Estimated by a model fitted to DFT

When tetragonal Nb4O5(201)/bct In(101) is calculated with ML-estimated r2SCAN+rVV10, the W_sep is 1.29 J m-2.
When orthorhombic RuP2(010)/hexagonal CdSe(0001)A is calculated with ML-estimated r2SCAN+rVV10, the W_sep is 0.96 J m-2.
We ran ML-estimated r2SCAN+rVV10 on cubic ScS(100)/polar orthorhombic ZrO2(110) (remark: this method failed a lab check: work of separation) and found that its W_sep is 1.78 J m-2.
When cubic FeNi3(110)/rutile-type RuO2(100) is calculated with ML-estimated r2SCAN+rVV10, the W_sep is 3.15 J m-2.
When Cu3Au-type VIr3(111)/trigonal MgO2H2(0001) is calculated with ML-estimated r2SCAN+rVV10 (remark: this method failed a lab check: work of separation), the W_sep is 0.55 J m-2.
When stannite-type Cu2CdGeTe4(001)/cubic LuNiSb(100) is calculated with ML-estimated r2SCAN+rVV10, the W_sep is 1.62 J m-2.
When L12 ThRh3(110)/tetragonal TaRu(111) is calculated with ML-estimated r2SCAN+rVV10, the W_sep is 5.95 J m-2.
When Im-3m Fe(111) on Fm-3m Al(110) is calculated with ML-estimated r2SCAN+rVV10, the W_sep is 4.07 J m-2.
We ran ML-estimated r2SCAN+rVV10 on rhombohedral KNdS2(0001)/trigonal CaMg2Bi2(10-11) and found that its W_sep is 0.31 J m-2.
When tetragonal W2B(001)/mullite-type Bi2Al4O9(100) is calculated with ML-estimated r2SCAN+rVV10 (remark: this method failed a lab check: work of separation), the W_sep is 0.76 J m-2.
We ran ML-estimated r2SCAN+rVV10 on Fe(110) on Mg-ended MgB2(0001) (aluminium diboride structure) (remark: this method has passed no lab check, and failed one on pairs that react) and found that its W_sep is 3.11 J m-2.
We ran ML-estimated r2SCAN+rVV10 on Al3Sc(111)/Ta2O5(110) (B-type pentoxide structure) (remark: this method failed a lab check: a work of adhesion's change between two substrates) and found that its W_sep is 1.35 J m-2.